Surrogate-model predictions

{"formula": "α-Al2O3", "case": "Ti occupying one Al site in the first coordination shell of interstitial Fe", "xc": "ML-predicted HSE06", "complex binding energy with E_F at the conduction band's bottom [eV]": 0.81}
{"formula": "4H-SiC", "sg": "P63mc", "case": "Sn on Si's site next to a vacancy of Si", "xc": "ML-predicted HSE06", "remark": "shallow levels aren't counted", "thermodynamic charge transition level (-2/-3) from the valence band [eV]": 2.71}
{"formula": "monoclinic HfO2", "sg": "P21/c", "case": "As on Hf's site next to Sr on Hf's site", "xc": "estimated HSE06", "binding energy for As_Hf(-3) + Sr_Hf(-2) → As_Hf–Sr_Hf(-5) [eV]": -0.87}
{"formula": "wurtzite GaN", "case": "complex of a C_N substitution and a Nb_Ga substitution", "xc": "ML-estimated HSE06", "binding energy (positive if they attract) (Fermi level at mid-gap) [eV]": 1.5}
{"formula": "Ga2O3", "case": "Ag atom at an interstitial site [+2], β-phase", "xc": "ML-estimated r2SCAN", "migration barrier [eV]": 0.29}